Estimates, from a fitted model

Columns: ML-estimated θ_D [kelvin]; ML-estimated bulk modulus B [GPa]; ML-estimated atomic volume [Å³]; ML-estimated Hill shear modulus [gigapascals]
EuGeLi₃S₉Sm₃: 294 55 21.2 30.7
Ag₄Al₄Tb₃: 266 80 20.3 38.2
Ag₄KSb₂: 139 39 24.4 10.6
NbPSeO: 288 60 18.13 36.8
Zr₀.₀₅GeRh₁.₀₃: 347 170 14.88 71
Pt13Y: 245 250 16.12 70
Fe3Ba4: 112 16 38.2 5.7
CO₂Pt₂Sn: 281 120 15.04 49.3
Cu₃In: 267 120 13.94 38.0
EuNbTaZr: 164 76 23.1 26.4
V0.75W0.25: 331 200 14.23 50.0
Mn₂.₆₆Co₀.₃B₂Rh₄.₇: 364 210 12.13 87
As₂Ba₂MnSe₂Zn₂: 226 47 25.1 28.7
Ca5VMoRh3O15: 457 140 11.79 58
EuPd₂.₉₄Mn₀.₀₆B₀.₄₈ (space group Pm3̄m): 216 130 16.33 41.1
CuInZr₂: 297 110 19.68 49.3
Ba₀.₂₂Sr₀.₇₈Ru₁.₉₃As₂: 268 70 20.0 45.0
ZnMgPdRh: 353 140 14.37 62
Ga₂Rh₁₅S₁₅: 333 150 15.67 53
Ni₂SnTa: 216 170 14.46 48.3
Ca₂Cd (space group I4/mmm): 225 27 33.7 14.0
AuMn₄Yb (space group F4̄3m): 266 100 16.68 48.7
Al0.3Cu1.7: 350 130 12.26 51
BiAlAsO₀.₉₅F₀.₀₅: 222 63 20.2 27.9
Ba₀.₄₂Ni₄Sb₆.₉₇Sn₅.₀₃ (space group Im3̄): 269 80 22.8 44.7
Ni6Mo6N: 476 300 12.39 120
B₃KMnSb₄: 237 38 23.1 24.1
NbTaTiPdZr (space group Im-3m): 261 150 17.96 50.1
Sn₀.₉₅O₀.₀₅: 180 49 27.6 17.5
SrZnAsCl: 274 46 24.1 24.7
K4CdAs14: 188 20 28.7 12.0
NiSiSm: 290 110 18.78 44.0